Machine-learning estimates, not calculations

Calculations on the CuAl (001) (C2/m)/LiNbO2 (0001) (P63/mmc) interface with estimated r2SCAN+rVV10 (remark: this method failed a lab check: work of separation) yield a work of separation of 1 J/m2.
Calculations on the Ag (110) (Fm-3m)/Ba3As2O8 (01-12) (R-3m) interface with estimated r2SCAN+rVV10 (remark: this method failed a lab check: work of separation) yield a work of separation of 0.6 J/m2.
With estimated r2SCAN+rVV10, we obtain for the ThRh3 (100) (Pm-3m)/CsBr (110) (Pm-3m) interface (remark: this method failed a lab check: work of separation) a work of separation of 0.8 J/m2.
Calculations on the BeO (11-20) (P63mc)/Hg3S2Cl2 (100) (I213) interface with estimated r2SCAN+rVV10 yield a work of separation of 0.4 J/m2.
With estimated r2SCAN+rVV10, we obtain for the ScB2 (0001) (P6/mmm)/MgS (100) (Fm-3m) interface (remark: this method failed a lab check: work of separation) a work of separation of 1.5 J/m2.
Calculations on the NiTe2 (0001) (P-3m1)/TiSb2 (101) (I4/mcm) interface with estimated r2SCAN+rVV10 yield a work of separation of 0.9 J/m2.
With estimated r2SCAN+rVV10, we obtain for the TaB (111) (Cmcm)/Nb3Te4 (10-10) (P63/m) interface a work of separation of 2 J/m2.
Calculations on the Sn (110) (I41/amd)/RbLuO2 (0001) (R-3m) interface with estimated r2SCAN+rVV10 (remark: this method failed a lab check: work of separation) yield a work of separation of 0.4 J/m2.
With estimated r2SCAN+rVV10, we obtain for Pm-3m NiAl(110) on I-42d CuAlSe2(101) (remark: this method failed a lab check: work of separation) a work of separation of 1.2 J/m2.
Calculations on the MnGa (001) (P4/mmm)/BaZrO3 (100) (Pm-3m) interface with estimated r2SCAN+rVV10 (remark: this method failed a lab check: work of separation) yield a work of separation of 1.3 J/m2.
Calculations on the NbB (111) (Cmcm)/PtSi (100) (Pnma) interface with estimated r2SCAN+rVV10 yield a work of separation of 3.6 J/m2.
With estimated r2SCAN+rVV10, we obtain for the Ca4As2O (101) (I4/mmm)/CaI2 (0001) (P-3m1) interface a work of separation of 0.3 J/m2.
Calculations on the YPt2 (111) (Fd-3m)/K2MgH4 (001) (I4/mmm) interface with estimated r2SCAN+rVV10 (remark: this method failed a lab check: work of separation) yield a work of separation of 1 J/m2.
With estimated r2SCAN+rVV10, we obtain for the BaMoO3 (100) (Pm-3m)/PdCoO2 (01-15) (R-3m) interface a work of separation of 2 J/m2.
With estimated r2SCAN+rVV10, we obtain for the YMg (110) (Pm-3m)/V2B3 (010) (Cmcm) interface a work of separation of 3.2 J/m2.
With estimated r2SCAN+rVV10, we obtain for P-62m Yb3Si5(10-11) on I-42d AgGaSe2(101) (remark: this method failed a lab check: work of separation) a work of separation of 1.5 J/m2.
With estimated r2SCAN+rVV10, we obtain for the ZrSi2 (001) (Cmcm)/Bi2Te2Se (0001) (R-3m) interface (remark: this method failed a lab check: work of separation) a work of separation of 0.6 J/m2.
Calculations on the WP2 (010) (Cmc21)/ScAl3 (100) (Pm-3m) interface with estimated r2SCAN+rVV10 yield a work of separation of 2.2 J/m2.
Calculations on I41/amd WB(001) on Fm-3m Li2Te(110) with estimated r2SCAN+rVV10 (remark: this method failed a lab check: work of separation) yield a work of separation of 0.9 J/m2.
Calculations on Pm-3m TbZn(100) on Fd-3m LaRu2(100) with estimated r2SCAN+rVV10 yield a work of separation of 3.5 J/m2.
Calculations on P42/mnm MoO2(001) on P42/mnm TaO2(100) with estimated r2SCAN+rVV10 yield a work of separation of 1.4 J/m2.
Calculations on the FeNi3 (100) (Pm-3m)/ThNi2 (0001) (P6/mmm) interface with estimated r2SCAN+rVV10 yield a work of separation of 4.5 J/m2.
With estimated r2SCAN+rVV10, we obtain for P6422 TaSi2(0001) on P-31m Ta2N(10-10) a work of separation of 4.2 J/m2.
Calculations on the Bi2SiO5 (100) (Cmc21)/SiGe (110) (F-43m) interface with estimated r2SCAN+rVV10 yield a work of separation of 2.1 J/m2.
With estimated r2SCAN+rVV10, we obtain for the Ta4N5 (001) (I4/m)/BAs (100) (F-43m) interface (remark: this method failed a lab check: work of separation) a work of separation of 2.5 J/m2.
Calculations on R-3 Mo3Te4(10-11) on C2/m MnPS3(001) with estimated r2SCAN+rVV10 (remark: this method failed a lab check: work of separation) yield a work of separation of 0.2 J/m2.
Calculations on the Rh (100) (Fm-3m)/Ba3As2O8 (01-12) (R-3m) interface with estimated r2SCAN+rVV10 (remark: this method failed a lab check: work of separation) yield a work of separation of 1 J/m2.
Calculations on the CaSnO3 (0001) (R-3)/GeO2 (10-10) (P3121) interface with estimated r2SCAN+rVV10 yield a work of separation of 1.5 J/m2.
With estimated r2SCAN+rVV10, we obtain for the V3B2 (201) (P4/mbm)/ScGe (010) (Cmcm) interface a work of separation of 2.9 J/m2.
With estimated r2SCAN+rVV10, we obtain for the PtCoO2 (0001) (R-3m)/TmIn3 (100) (Pm-3m) interface a work of separation of 4.8 J/m2.
Calculations on the YN (100) (Fm-3m)/MgO (100) (Fm-3m) interface with estimated r2SCAN+rVV10 yield a work of separation of 0.6 J/m2.
With estimated r2SCAN+rVV10, we obtain for the NbAs (001) (I41md)/Ta2Ni (110) (I4/mcm) interface a work of separation of 5 J/m2.